Estimated by a model fitted to DFT

Crystal	Space group	Case	Method	Result
4H-SiC	-	complex of Mg in place of one Si atom and Si at a C site	surrogate HSE06	fixed-charge binding energy for Mg_Si(0) + Si_C(0) → Mg_Si–Si_C(0) 1.42 eV
α-Al2O3	R-3c	complex of barium substituting for aluminum and an extra, interstitial nickel atom	surrogate HSE06	E_B (neutral) 3.75 eV
rutile GeO2	P42/mnm	extra Co atom between lattice sites adjacent to Te at a site normally held by O	estimated HSE06	reaction energy gain for Te_O(+1) + Co_i(+2) → Te_O–Co_i(+3) -0.08 eV
wurtzite GaN	P63mc	In in place of one Ga atom next to Sn at a Ga site	estimated HSE06	binding energy in the neutral charge state -0.02 eV